Surrogate-model predictions

2H-MoS2, Sn_Mo-V_S complex
functional: estimated HSE06
remark: shallow levels aren't counted
transition level above valence band (0/-1): 0.14 eV

4H-SiC (space group P63mc), Ag_Si-V_C complex
functional: ML-HSE06
remark: shallow levels aren't counted
transition level below conduction band (-1/-2): 0.49 eV

monoclinic Ga2O3, C_Ga-Cd_Ga complex
functional: ML-predicted HSE06
binding energy (positive if they attract) (C_Ga(+1) + Cd_Ga(0) → C_Ga–Cd_Ga(+1)): 1 eV

wurtzite AlN (space group P63mc), Si_Al-Cr_i complex
functional: estimated HSE06
remark: shallow levels aren't counted
transition level below conduction band (0/-1): 0.4 eV

hexagonal GaN, Hf_Ga-Sc_Ga complex
functional: estimated HSE06
binding energy (positive if they attract) (Hf_Ga(+1) + Sc_Ga(0) → Hf_Ga–Sc_Ga(+1)): 0.1 eV

orthorhombic Si2N2O (space group Cmc21), W_Si-V_O complex
functional: ML-predicted HSE06
remark: shallow levels aren't counted
transition level above valence band (-1/-2): 5.65 eV

diamond cubic Si (space group Fd-3m), C_i-K_i complex
functional: ML-HSE06
remark: shallow levels aren't counted
transition level above valence band (+1/0): 0.65 eV

rutile GeO2 (space group P42/mnm), Ga diffusing interstitially, triply positive
functional: surrogate r2SCAN
migration barrier: 0.29 eV

HfO2 (space group Pca21), Se migration by the vacancy mechanism, polar orthorhombic, on O's site, paired with a vacancy of O, charge -2
functional: ML-r2SCAN
migration barrier: 3.31 eV

theta-Al2O3, Fe_Al-N_O complex
functional: estimated HSE06
binding energy (positive if they attract) (Fe_Al(+1) + N_O(+1) → Fe_Al–N_O(+2)): 0.37 eV

c-BN, Na_B-Mn_i complex
functional: ML-estimated HSE06
remark: shallow levels aren't counted
transition level above valence band (-1/-2): 5.74 eV

β-Si3N4 (space group P63/m), Hf_Si-Zr_Si complex
functional: estimated HSE06
binding energy (positive if they attract) (Hf_Si(0) + Zr_Si(0) → Hf_Si–Zr_Si(0)): 0.03 eV

cubic In2O3, Al_In-B_In complex
functional: estimated HSE06
binding energy (positive if they attract) (Al_In(+1) + B_In(+1) → Al_In–B_In(+2)): 0.27 eV

quartz (SiO2) (space group P3221), Sc_Si-Cu_i complex
functional: ML-HSE06
remark: shallow levels aren't counted
transition level above valence band (+1/0): 2.48 eV

wurtzite ZnO, C_O-Cu_Zn complex
functional: ML-predicted HSE06
remark: shallow levels aren't counted
transition level above valence band (+4/+3): 0.36 eV

diamond-cubic Ge (space group Fd-3m), diffusion of the W_Ge-V_Ge complex, net charge 0
functional: surrogate r2SCAN
migration barrier: 1.85 eV

rutile TiO2 (space group P42/mnm), Ta diffusing interstitially, triply positive
functional: ML-estimated HSE06
migration barrier: 1.73 eV

zinc-blende InP (space group F-43m), Mn diffusing interstitially, singly positive
functional: estimated HSE06
migration barrier: 0.68 eV

zinc-blende Si0.5Ge0.5, As_Si-O_Ge complex, ordered alloy
functional: surrogate HSE06
remark: shallow levels aren't counted
transition level above valence band (0/-1): 0.78 eV

ZnTe (space group F-43m), Sc on Zn's site next to Si on Zn's site
functional: ML-HSE06
binding energy (positive if they attract) (Sc_Zn(+1) + Si_Zn(+2) → Sc_Zn–Si_Zn(+3)): -0.44 eV

zinc-blende ZnSe (space group F-43m), diffusion of the Ti_Zn-V_Zn complex, doubly negative
functional: ML-predicted HSE06
migration barrier: 1.59 eV

zinc-blende GaAs (space group F-43m), Lu_Ga-O_As complex
functional: surrogate HSE06
binding energy (positive if they attract) (Fermi level at mid-gap): 0.88 eV

cubic Y2O3 (space group Ia-3), Zn on Y's site next to a vacancy of Y
functional: estimated HSE06
remark: shallow levels aren't counted
transition level above valence band (0/-1): 1.53 eV

zircon-type HfSiO4 (space group I41/amd), Au diffusing interstitially, doubly positive
functional: surrogate HSE06
migration barrier: 0.65 eV